Within ML-HSE06 hybrid DFT, rhombohedral PbMg2ZrO6(12-32) (R-3) (from the bulk band edges) is found to have an ionization potential of 7.68 eV. Within ML-r2SCAN meta-GGA, the (0001) surface of Na4BeP2 (R-3m) (from the bulk band edges) is found to have an ionization potential of 3.09 eV. A (110)-oriented surface of monoclinic Y2O2(SeO4) (C2/c) (from the bulk band edges) was studied in ML-HSE06 hybrid DFT, where its ionization potential equals 7.88 eV. orthorhombic Ag2GeSeS2(010) (Imm2) (from the bulk band edges) was studied in ML-HSE06 hybrid DFT, where its ionization potential equals 5.81 eV. Within ML-HSE06 hybrid DFT, the (100) surface of Ba2In3O10 (C2/m) (from the bulk band edges) is found to have an ionization potential of 5.66 eV. monoclinic PrFeGe2O7(100) (P21/c) (from the bulk band edges) was studied in ML-HSE06 hybrid DFT (remark: 4f levels left out), where its ionization potential equals 8.29 eV. triclinic K2In2B2V4O16(OH)2(001) (P-1) (from the bulk band edges) was studied in ML-r2SCAN meta-GGA, where its ionization potential equals 7.23 eV. triclinic Fe4O3(SbO4)2(1-11) (P-1) (from the bulk band edges) was studied in ML-HSE06 hybrid DFT, where its ionization potential equals 8.05 eV. A (100)-oriented surface of triclinic BCuO2(O2) (P-1) (from the bulk band edges) was studied in ML-r2SCAN meta-GGA, where its ionization potential equals 7.28 eV. double perovskite Sr2CrSbO6(010) (C2/m) (from the bulk band edges) was studied in ML-HSE06 hybrid DFT, where its ionization potential equals 6.17 eV. Within ML-HSE06 hybrid DFT, tetragonal RaLa2Al2O7(101) (P-4) (from the bulk band edges) is found to have an ionization potential of 5.98 eV. Within ML-HSE06 hybrid DFT, tetragonal Rb2MgF4(100) (I4/mmm) (from the bulk band edges) is found to have an ionization potential of 8.08 eV.